Task: estimate the ML-r2SCAN with HSE06 band edges result for TaIr in contact with Ga2AsSb (001) (remark: this method failed a lab check).
Answer: Schottky barrier height for electrons 0.10 eV